ML estimates for materials that may not exist

With ML-r²SCAN+rVV10 with HSE06 band edges, we obtain for phosphorus on the arsenic site in As1 Mg1 P1 Sn1 [I212121, orthorhombic] (in the growth that favours it most) (remark: further charges may be stable) a formation energy ΔEf with the Fermi level at the center of the bandgap of 0.00 eV.
Calculations on the (201) surface of scandium zirconium indium boride (Sc2ZrInB) [Pm, monoclinic] with ML-r2SCAN meta-GGA yield an E_surf of 1.66 J/m^2.
Calculations on I1 S2 Sr1 Y1 [Cmcm, orthorhombic] with ML-r²SCAN+rVV10 yield an effective mass of holes of 0.95 m_e.
Calculations on Sc1 Se1 Sr1 Te1 [Cmmm, orthorhombic] with ML-r²SCAN+rVV10 yield an estimated bandgap energy of 0.00 eV.
With ML-r²SCAN+rVV10 with HSE06 band edges, we obtain for monolayer PbI2 on Ga(010) (remark: this method failed a lab check) an n-type Schottky barrier of -0.01 eV.
With ML-r²SCAN+rVV10 with HSE06 band edges, we obtain for the 1L-GaSe/ZrN(100) interface (remark: this method failed a lab check) an n-type Schottky barrier of 0.47 eV.
Calculations on the (100) surface of lead praseodymium selenide (PbPr2Se4) [I-42d, tetragonal] with ML-r²SCAN+rVV10 (remark: 4f levels left out) yield an E_vac − E_VBM of 4.99 eV.
Calculations on Sr8Rh2C [C2/m] with ML-r²SCAN+rVV10 yield a formation energy from the elements of -0.06 eV per atom.